# Properties predicted by machine learning for possibly hypothetical materials

Formula, Method, Remark, Hole barrier from the first layer into the second [eV]
GaSb/In0.375Al0.625Sb on In0.25Ga0.75Sb(001), ML-HSE06 + SOC, this method failed a lab check, 0.29
InAs/In0.3125Al0.6875As0.5Sb0.5 interface on Al0.625Ga0.375Sb(001), ML-HSE06 + SOC, this method failed a lab check, -0.09
In0.1875Al0.625Ga0.1875N/GaN interface on Al0.5625Ga0.4375N(0001), ML-HSE06 + SOC, this method failed a lab check, -0.22
AlAs1−xSbx (x = 0.0625)/GaAs interface on AlAs0.8125P0.1875(110), ML-HSE06 + SOC, this method failed a lab check, -0.41
In0.0625Ga0.9375P/AlAs0.8125Sb0.1875 on GaAs(001), ML-HSE06 + SOC, this method failed a lab check, -0.13
InP/AlSb interface on InAs(001), ML-HSE06 + SOC, this method failed a lab check, -0.51
InAs/In0.75Ga0.25As0.875P0.125 on InP(110), ML-HSE06 + SOC, this method failed a lab check, 0.17
Zn0.625Mg0.375Se0.6875Te0.3125/In0.125Al0.625Ga0.25As0.5Sb0.5 on InP(001), ML-HSE06 + SOC, this method failed a lab check, -0.96